Predictions of a model fitted to DFT for possibly hypothetical materials

ML-r2SCAN+rVV10 shifted to the HSE06 gap predicts that YAs15O24 [Pm] has a c-axis refractive index at 589 nm of 1.98.
ML-r2SCAN gives NaMnSi [Pnma] a current spin polarization of 52 %.